## orthorhombic CuTe(001) on bcc Nb(110)
ML-r2SCAN+rVV10 results
remark: this method failed a lab check
interface separation energy: 1.92 J m⁻²

## spinel ZnAl2S4(111) on hexagonal WC(10-10), coincidence cell 2
ML-r2SCAN+rVV10 results
remark: this method failed a lab check
interface separation energy: 1.30 J m⁻²

## cubic ScPtSb(110) on fcc Al(111), coincidence cell 2
ML-r2SCAN+rVV10 results
remark: this method failed a lab check
interface separation energy: 1.94 J m⁻²

## tetragonal AlInAs2(100) [zincblende (110)] on rhombohedral KDyS2(10-14)
ML-r2SCAN+rVV10 results
remark: this method failed a lab check
interface separation energy: 0.64 J m⁻²

## cubic TiC(100) on monoclinic CuAl(001)
ML-r2SCAN+rVV10 results
remark: this method failed a lab check
interface separation energy: 2.51 J m⁻²

## rhombohedral MnTiO3(0001) on rhombohedral Ga2O3(0001)
ML-r2SCAN+rVV10 results
remark: this method failed a lab check
interface separation energy: 2.45 J m⁻²

## orthorhombic Bi2SiO5(110) on trigonal CaMg2N2(0001)
ML-r2SCAN+rVV10 results
remark: this method failed a lab check
interface separation energy: 1.25 J m⁻²

## orthorhombic AlO2H(100) on palmierite-type Sr3V2O8(01-12)
ML-r2SCAN+rVV10 results
remark: this method failed a lab check
interface separation energy: 0.95 J m⁻²

## I41/amd Sn(100) on Fd-3m LaMg2(111)
ML-r2SCAN+rVV10 results
remark: this method failed a lab check
interface separation energy: 2.04 J m⁻²

## cubic BaMoO3(111) on monoclinic ZnSiO3(010)
ML-r2SCAN+rVV10 results
remark: this method failed a lab check
interface separation energy: 2.16 J m⁻²

## hexagonal Nb2AlC(0001) on cubic V3Si(110)
ML-r2SCAN+rVV10 results
remark: this method failed a lab check
interface separation energy: 5.03 J m⁻²

## Cmcm YGe3(010) on I4/mmm Ba2ZnN2(001)
ML-r2SCAN+rVV10 results
remark: this method failed a lab check
interface separation energy: 1.57 J m⁻²

## hexagonal Co(0001) on orthorhombic BaCu2Se2(101)
ML-r2SCAN+rVV10 results
remark: this method failed a lab check
interface separation energy: 1.84 J m⁻²

## orthorhombic Ca2Sn(100) on cubic GaN(110), coincidence cell 3
ML-r2SCAN+rVV10 results
remark: this method failed a lab check
interface separation energy: 1.55 J m⁻²

## P4/mmm MnIr(110) on P2/c InTaO4(110)
ML-r2SCAN+rVV10 results
remark: this method failed a lab check
interface separation energy: 1.94 J m⁻²

## α-Pt2Si(101) on orthorhombic GeSe(100)
ML-r2SCAN+rVV10 results
remark: this method failed a lab check
interface separation energy: 1.07 J m⁻²

## R-3c Ti2O3(11-20) on Fm-3m ScSb(100)
ML-r2SCAN+rVV10 results
remark: this method failed a lab check
interface separation energy: 1.16 J m⁻²

## CsCl-type LiTl(110) on rhombohedral AgScO2(01-12), coincidence cell 4
ML-r2SCAN+rVV10 results
remark: this method failed a lab check
interface separation energy: 1.17 J m⁻²

## I4/mmm NbPd3(001) on P43212 Y2Ge2O7(100)
ML-r2SCAN+rVV10 results
remark: this method failed a lab check
interface separation energy: 2.45 J m⁻²

## cubic YP(100) on D0a TaNi3(100), coincidence cell 2
ML-r2SCAN+rVV10 results
remark: this method failed a lab check
interface separation energy: 2.59 J m⁻²

## orthorhombic Ba2ZnAs2(010) on tetragonal MnGa(001)
ML-r2SCAN+rVV10 results
remark: this method failed a lab check
interface separation energy: 1.29 J m⁻²

## hexagonal PdTe(0001) on rhombohedral CdCl2(0001)
ML-r2SCAN+rVV10 results
remark: this method failed a lab check
interface separation energy: 0.25 J m⁻²

## eulytite-type Bi4Ge3O12(110) on tetragonal CdZnTe2(100) [zincblende (110)]
ML-r2SCAN+rVV10 results
remark: this method failed a lab check
interface separation energy: 0.55 J m⁻²

## β-SiB3(010) on HfO2(011) (Pbca)
ML-r2SCAN+rVV10 results
remark: this method failed a lab check
interface separation energy: 1.91 J m⁻²

## TiO2(112) (I4_1/amd) on tetragonal K2MgH4(001)
ML-r2SCAN+rVV10 results
remark: this method failed a lab check
interface separation energy: 0.35 J m⁻²

## P21/c MoO2(010) on P63/mmc Pt2B(0001)
ML-r2SCAN+rVV10 results
remark: this method failed a lab check
interface separation energy: 1.70 J m⁻²

## orthorhombic MoO3(100) on cubic InP(110)
ML-r2SCAN+rVV10 results
remark: this method failed a lab check
interface separation energy: 0.45 J m⁻²

## orthorhombic ZrSi(010) on tetragonal Ba4As2O(001)
ML-r2SCAN+rVV10 results
remark: this method failed a lab check
interface separation energy: 0.92 J m⁻²

## perovskite GdScO3(110) on rhombohedral Ca2AsI(0001)
ML-r2SCAN+rVV10 results
remark: this method failed a lab check
interface separation energy: 0.34 J m⁻²

## hexagonal Na3Sb(10-10) on orthorhombic Si2N2O(110), coincidence cell 2
ML-r2SCAN+rVV10 results
remark: this method failed a lab check
interface separation energy: 1.43 J m⁻²

## orthorhombic YGe3(010) on cubic TiPtSn(100)
ML-r2SCAN+rVV10 results
remark: this method failed a lab check
interface separation energy: 2.49 J m⁻²

## Pnma Cr3C2(100) on Pn-3m Cu2O(111)
ML-r2SCAN+rVV10 results
remark: this method failed a lab check
interface separation energy: 3.32 J m⁻²